Machine-learning estimates, not calculations

estimated r2SCAN+rVV10 predicts that cubic ThNiSn(110)/cubic zirconium oxysulfide (110) has a work of separation of 1.44 J/m².
estimated r2SCAN+rVV10 gives P4/mmm FePt(001) on I4/mmm KAgO(110) (remark: this method failed a lab check: work of separation) a work of separation of 1.51 J/m².
estimated r2SCAN+rVV10 predicts that Cmcm Zr3AlN(010) on P42/mnm Ti2N(110) has a work of separation of 3.58 J/m².
estimated r2SCAN+rVV10 predicts that tetragonal molybdenum disilicide (110)/cubic aluminum arsenide (111)A (remark: this method failed a lab check: work of separation) has a work of separation of 1.58 J/m².
estimated r2SCAN+rVV10 gives P63/mmc Ti(10-10) on Fm-3m YP(100) a work of separation of 2.48 J/m².
estimated r2SCAN+rVV10 gives P63/mmc Tc(10-10) on Cmcm TiSi2(001) a work of separation of 4.57 J/m².
estimated r2SCAN+rVV10 gives P21/m HfS3(001) on R-3m B6O(01-12) a work of separation of 1.59 J/m².
estimated r2SCAN+rVV10 predicts that cubic NdZn(100)/orthorhombic hafnium monosilicide (210) has a work of separation of 2.53 J/m².
estimated r2SCAN+rVV10 gives R-3m Y2C(0001) on F-43m ZrCoBi(100) (remark: this method failed a lab check: work of separation) a work of separation of 2.21 J/m².
estimated r2SCAN+rVV10 predicts that Pnma Cr3C2(001) on Pm-3m HfIr3(100) has a work of separation of 6.36 J/m².
estimated r2SCAN+rVV10 predicts that the CuPd(110)/molybdenum mononitride (10−10) interface (remark: this method has passed no lab check, and failed one on pairs that react) has a work of separation of 2.52 J/m².
estimated r2SCAN+rVV10 predicts that R-3m SrCN2(01-12) on P63/mmc AgCoO2(10-10) has a work of separation of 0.97 J/m².
estimated r2SCAN+rVV10 gives cubic YZn(110)/trigonal aluminum arsenate (10-12) (remark: this method failed a lab check: work of separation) a work of separation of 3.28 J/m².
estimated r2SCAN+rVV10 predicts that rhombohedral KErTe<sub>2</sub>(10-11)/hexagonal SrAgP(10-10) has a work of separation of 0.75 J/m².
estimated r2SCAN+rVV10 predicts that hexagonal Ti<sub>2</sub>AlC(0001)/rhombohedral potassium bromate (11-20) (remark: this method failed a lab check: work of separation) has a work of separation of 8.2 J/m².
estimated r2SCAN+rVV10 predicts that rhombohedral LiPb(10-11)/rhombohedral gallium fluoride (10-14) (remark: this method failed a lab check: work of separation) has a work of separation of 1.93 J/m².